Approximate values from a learned model for real and hypothetical materials (not calculations).

Compound & Functional & Remark & Hole barrier from the first layer into the second [eV] \\
\hline
CdSe₁₋ₓTeₓ (x = 0.25)/MgTe, (001) orientation, at the in-plane lattice constant of Zn₀.₆₂₅Cd₀.₃₇₅Se & ML-HSE06 + spin-orbit coupling & this method failed a lab check & 0.1 \\
InAs/Al0.1875Ga0.8125As on In0.625Al0.375As(001) & ML-HSE06 + spin-orbit coupling & this method failed a lab check & 0.0 \\
Si0.625Ge0.34375Sn0.03125/Si0.15625Ge0.84375 on Si(001) & ML-HSE06 + spin-orbit coupling & this method failed a lab check & -0.4 \\
GaSb/InₓAl₁₋ₓSb (x = 0.3125), (001) orientation, at the in-plane lattice constant of GaSb & ML-HSE06 + spin-orbit coupling & this method failed a lab check & 0.2 \\
InP/In₀.₉₃₇₅Al₀.₀₆₂₅As₀.₅P₀.₅, (110) orientation, at the in-plane lattice constant of InAs & ML-HSE06 + spin-orbit coupling & this method failed a lab check & -0.1 \\
GaSb/In₀.₃₇₅Al₀.₆₂₅As₀.₄₃₇₅Sb₀.₅₆₂₅, (001) orientation, at the in-plane lattice constant of InP & ML-HSE06 + spin-orbit coupling & this method failed a lab check & 0.6 \\
In₀.₅₆₂₅Al₀.₃₁₂₅Ga₀.₁₂₅As/InₓGa₁₋ₓP (x = 0.625), (110) orientation, at the in-plane lattice constant of Ge & ML-HSE06 + spin-orbit coupling & this method failed a lab check & 0.5 \\
In₀.₀₆₂₅Al₀.₁₂₅Ga₀.₈₁₂₅N/InₓAl₁₋ₓN (x = 0.375), (101̄0) orientation, at the in-plane lattice constant of InN & ML-HSE06 + spin-orbit coupling & this method failed a lab check & 0.2 \\